The following values are all machine-learning estimates of the named functional's results, rather than calculations or measurements. Some random noise has been added.

The value we adopt for the estimated HSE06 hybrid DFT pair binding energy for neutral pair from neutral constituents (> 0 is attractive) of Ag on Si's site next to Y on Ge's site in zinc-blende SiGe (F-43m, an ordered alloy) is about 2.1 eV.
At the estimated HSE06 hybrid DFT level, the binding energy of the complex (neutral pair from neutral constituents, energy released on pairing) for a vacancy of Zr next to Be on Zr's site in monoclinic ZrO2 (P21/c) is 0.2 eV.
For a system consisting of a defect pair of a Cu substitutional on La and a Ca substitutional on La (Cu_La–Ca_La) in hexagonal lanthanum oxide (P-3m1, trigonal), the estimated HSE06 hybrid DFT Eb (neutral defects, positive = bound) is -0.03 eV.
The estimated r2SCAN meta-GGA segregation energy per dopant atom for a single S atom replacing Si placed at the tungsten digermanide-on-silicon(001) interface (remark: an idealized interface) is about -2.0 eV.
When a vacancy with one Te and two S on neighbouring lattice sites in Si (remark: all defects neutral) is treated with estimated HSE06 hybrid DFT, the overall binding energy is about 8.21 eV.
For the In-on-Si substitution at the boundary between silicon(001) and a film of TaRh3 (remark: an idealized interface), we find the estimated r2SCAN meta-GGA interface segregation energy to be about -1.1 eV.
In estimated HSE06 hybrid DFT, the association energy for neutral defects (positive = bound) associated with C_O-Pd_i in wurtzite beryllium monoxide (#186) is 6.5 eV.
Using estimated r2SCAN meta-GGA, we find that the segregation energy (best interface site versus semiconductor bulk, negative values favour pile-up) for Ga substituting for Si located at the silicon(110)/niobium digermanide (CrSi2 type) boundary (remark: an idealized interface) is -1.17 eV.
Here the interfacial work of separation for ruthenium(0001)/palladium silicide (11-21) with O at an areal density of 3.8 nm^-2 between film and substrate (remark: this method has passed no lab check, and failed one on pairs that react) is given by estimated r²SCAN+rVV10 as about 2.9 J/m^2.
Next is an extra Au atom between lattice sites at the silicon(001) face beneath a layer of Ti2AlN (remark: an idealized interface), where estimated r2SCAN meta-GGA puts the interface segregation energy (referenced to the dopant inside the semiconductor, negative if the best interface site attracts it) at about -2.7 eV.
For chromium(110) on sodium fluoride (001) with Mn at 8.0 atoms per nm² trapped beneath the film (remark: not checked against measurements), the estimated r2SCAN meta-GGA work of separation after relaxation is about 0.6 J/m^2.
As for Se on the Si sublattice at the silicon(110) face beneath a layer of Hf2Cu (remark: an idealized interface), the dopant segregation energy (best interface site relative to the semiconductor interior, negative if the interface is preferred) with estimated r2SCAN meta-GGA comes out at -2.3 eV.
Here the work of adhesion (energy per area to part the interface into relaxed surfaces, leaving the impurity where the energy is lower) for tin(100) deposited over 4.5e14 O atoms per square centimetre on Sc-terminated scandium diboride (0001) (remark: not checked against measurements) is given by estimated r2SCAN meta-GGA as 1.0 J/m^2.
With the estimated HSE06 hybrid DFT functional, the E$_{bind}$ for neutral pair from neutral constituents (isolated defects minus complex) for a pair made of a Sr vacancy and a Cr interstitial defect (V$_\text{Sr}$–Cr$_\text{i}$) in antiferrodistortive SrTiO$_{3}$ works out to 5.6 eV.
The estimated HSE06 hybrid DFT data give the complex binding energy (positive if bound) for neutral defects for the Bi–H complex (BiP–HP) in zinc-blende indium phosphide (F4̄3m, no. 216) as about 0.38 eV.
With estimated r²SCAN+rVV10, the interfacial work of separation (both surfaces relaxed, impurity retained by the one that binds it more strongly) for the nickel(001)-on-O-terminated PtCoO2(0001) interface carrying 4.2 atoms of N per square nanometre (remark: this method has passed no lab check, and failed one on pairs that react) is 3.0 J/m^2.
According to estimated HSE06 hybrid DFT, the binding energy (positive if they attract) (between neutral defects) for Re on Ge's site next to interstitial Ti in diamond-cubic Ge (Fd-3m) equals 2.4 eV.
